A fitted model's guesses for possibly hypothetical materials (not simulated directly).

| formula | space group | system | functional | remark | (0/1+) donor level above the valence band [eV] |
|---|---|---|---|---|---|
| Hg2ZnS3 | No. 9 | S_Zn defect | ML-r2SCAN+rVV10 with HSE06 band edges | further charges may be stable | 0.7 |
| CdV4O11 | No. 12 | Vac_O defect | ML-r2SCAN with HSE06 band edges | further charges may be stable | 3.1 |
| Cu3NbO4 | No. 215 | O_i defect | ML-HSE06 | further charges may be stable | 0.4 |
| Sm2Ti2O5S2 | No. 139 | Hf_Sm defect | ML-HSE06 | further charges may be stable; 4f levels left out | 2.0 |
| Sr4CaSe5 | No. 139 | Br_Se defect | ML-HSE06 | further charges may be stable | 3.0 |
| RbNa2PO4 | No. 31 | O_i defect | ML-r2SCAN with HSE06 band edges | further charges may be stable | 0.8 |
| MgTi2O5 | No. 63 | Ni_Mg defect | ML-HSE06 | further charges may be stable | 1.5 |
| SnB4O7 | No. 31 | In_Sn defect | ML-HSE06 | further charges may be stable | 1.3 |
| TaNiSb | F-43m | Sb vacancy | ML-r2SCAN with HSE06 band edges | further charges may be stable | 0.5 |
| TlCaReO5 | No. 63 | Ca_Tl defect | ML-r2SCAN with HSE06 band edges | further charges may be stable | 2.7 |
| Mg2NbN3 | No. 12 | C_N defect | ML-HSE06 | further charges may be stable | 0.2 |
| Mn4TeSe3 | P-43m | Te on Mn's site | ML-DD-RSH-CAM | further charges may be stable | 1.1 |